Estimated by a model fitted to DFT

* TbMg(100) (Pm-3m) on ThN(111) (Fm-3m): estimated r²SCAN+rVV10 work of separation W_sep 2.43 J/m2
* GeTe(111) (Fm-3m) on GeSb2Te4(0001) (R-3m): estimated r²SCAN+rVV10 work of separation W_sep 0.49 J/m2
* Fddd TiSi2(001) on Fm-3m Rb2S(111): estimated r²SCAN+rVV10 (remark: this method failed a lab check: work of separation) work of separation W_sep 0.44 J/m2
* R3m InSe(0001) on R-3 CaPtF6(01-12): estimated r²SCAN+rVV10 work of separation W_sep 0.22 J/m2
* AgLaOS(102) (P4/nmm) on BaNb2O6(021) (C2221): estimated r²SCAN+rVV10 work of separation W_sep 0.7 J/m2
* film of Li(110) on Ti-terminated Ti3AlC2(0001): estimated r²SCAN+rVV10 (remark: this method has passed no lab check, and failed one on pairs that react) work of separation W_sep 1.93 J/m2
* LiF(100) (Fm-3m) on FeF2(001) (P42/mnm): estimated r²SCAN+rVV10 work of separation W_sep 0.7 J/m2
* Cs(100) (Im-3m) on Re(0001) (P63/mmc): estimated r²SCAN+rVV10 work of separation W_sep 0.91 J/m2
* Fm-3m Ca(100) on Pm-3n Mo3Si(100): estimated r²SCAN+rVV10 work of separation W_sep 2.29 J/m2
* R32 Ni3Se2(10-11) on F-43m SiGe(110): estimated r²SCAN+rVV10 (remark: this method failed a lab check: work of separation) work of separation W_sep 1.37 J/m2
* Pm-3m SrHg(110) on Fm-3m Pt(110): estimated r²SCAN+rVV10 work of separation W_sep 3.61 J/m2
* CaAg(001) (Cmcm) on MoN(11-20) (P63mc): estimated r²SCAN+rVV10 work of separation W_sep 2.12 J/m2